Calculated results with some random noise added

| Formula | Symmetry | Case | Functional | Remark | Result |
|---|---|---|---|---|---|
| c-Si | - | (In_Si–Al_Si) defect complex | approximate hybrid DFT (HSE06) | - | binding energy E_b (positive = bound) for E_F at midgap -0.17 eV |
| polar orthorhombic HfO2 | - | As_i diffusion, q=+5 | approximate DFT (r2SCAN) | - | migration energy barrier along the [0 0 1] direction 2.21 eV |
| baddeleyite (ZrO2) | - | (Mg_Zr–Mg_Zr) defect complex | approximate hybrid DFT (HSE06) | the host may rearrange around Mg_Zr–Mg_Zr(0) | binding energy E_b (positive = bound) for Mg_Zr⁰ + Mg_Zr⁰ ⇌ (Mg_Zr-Mg_Zr)⁰ 0.89 eV |
| quartz (SiO2) | No. 154 | (Li_i–Ge_Si) defect complex | approximate hybrid DFT (HSE06) | - | (−1/+1) CTL above the VBM 5.2 eV |
| sapphire (Al2O3) | - | (O_i–Y_Al) defect complex | approximate hybrid DFT (HSE06) | - | binding energy E_b (positive = bound) for neutral defects 0.86 eV |
| wurtzite ZnO | - | (Li_i–Cu_Zn) defect complex | approximate hybrid DFT (HSE06) | - | binding energy E_b (positive = bound) for Cu_Zn⁰ + Li_i⁺¹ ⇌ (Cu_Zn-Li_i)⁺¹ 0.43 eV |
| 4H-SiC | - | (C_i–S_C) defect complex | approximate hybrid DFT (HSE06) | S_C–C_i(+3) is lower with its parts further apart; the host may rearrange around S_C–C_i(+3); S_C–C_i(+2) is lower with its parts further apart | (+2/+3) CTL above the VBM 0.75 eV |
| 2H-WS2 | No. 194 | V_W | approximate hybrid DFT (HSE06) | v_W(-3) may not be converged | (−3/−2) CTL below the CBM -0.1 eV |
| rutile SnO2 | - | (H_i–Zn_Sn) defect complex | approximate hybrid DFT (HSE06) | the host may rearrange around Zn_Sn–H_i(+1) | (0/+1) CTL above the VBM 0.58 eV |
| wurtzite AlN | P63mc | Mg on Al's site next to a vacancy of Al | approximate hybrid DFT (HSE06) | Mg_Al–v_Al can rearrange into a lower defect; v_Al can rearrange into a lower defect | binding energy E_b (positive = bound) for Mg_Al⁻¹ + V_Al⁻¹ ⇌ (Mg_Al-V_Al)⁻² 0.36 eV |
| α-quartz GeO2 | No. 152 | (F_O–Al_Ge) defect complex | approximate hybrid DFT (HSE06) | - | binding energy E_b (positive = bound) for E_F at midgap 1.58 eV |
| HfZrO4 | Pc | vacancy of Hf next to a vacancy of O, an ordered alloy | approximate hybrid DFT (HSE06) | v_Hf–v_O(-6) may not be converged; v_Hf can rearrange into a lower defect | binding energy E_b (positive = bound) for V_Hf⁻⁴ + V_O⁻² ⇌ (V_Hf-V_O)⁻⁶ -0.52 eV |
| zircon-type ZrSiO4 | - | migration of the Cl_O–V_O pair, q=+1 | approximate hybrid DFT (HSE06) | At the highest saddle the closed shell isn't the lowest electronic state | migration energy (E_m) for three-dimensional transport 4.38 eV |
| C | Fd-3m | O on C's site | approximate hybrid DFT (HSE06) | - | (0/+1) CTL below the CBM 3.69 eV |
| bixbyite Y2O3 | - | (V_O–Si_Y) defect complex | approximate hybrid DFT (HSE06) | - | (−3/−1) CTL above the VBM 5.23 eV |
| zinc-blende GaAs | No. 216 | (Mg_Ga–Ga_As) defect complex | approximate hybrid DFT (HSE06) | - | binding energy E_b (positive = bound) for neutral defects 0.6 eV |
| wurtzite GaN | No. 186 | (H_i–Sn_Ga) defect complex | approximate hybrid DFT (HSE06) | - | binding energy E_b (positive = bound) for E_F at the CBM 1.12 eV |
| beta-Ga2O3 | No. 12 | (N_O–Al_Ga) defect complex | approximate hybrid DFT (HSE06) | - | binding energy E_b (positive = bound) for neutral defects -0.1 eV |
| tetragonal SnO | - | As_i diffusion, q=-1 | approximate DFT (r2SCAN) | - | (0 0 1) in-plane migration barrier 0.86 eV |
| β-Si3N4 | P63/m | C on N's site next to P on Si's site | approximate hybrid DFT (HSE06) | - | binding energy E_b (positive = bound) for C_N⁻¹ + P_Si⁻¹ ⇌ (C_N-P_Si)⁻² -0.22 eV |
| bixbyite In2O3 | No. 206 | (V_In–N_O) defect complex | approximate hybrid DFT (HSE06) | - | binding energy E_b (positive = bound) for neutral defects 3.73 eV |
| HfSiO4 | No. 141 | (Si_Hf–Si_Hf) defect complex | approximate hybrid DFT (HSE06) | - | (−2/0) CTL above the VBM 4.03 eV |
| Si2N2O | Cmc21 | C on N's site next to O on N's site | approximate hybrid DFT (HSE06) | - | binding energy E_b (positive = bound) for E_F at the VBM 0.05 eV |
| hexagonal La2O3 | P-3m1 | F on O's site next to a vacancy of La | approximate hybrid DFT (HSE06) | F_O–v_La can rearrange into a lower defect | binding energy E_b (positive = bound) for E_F at midgap 0.67 eV |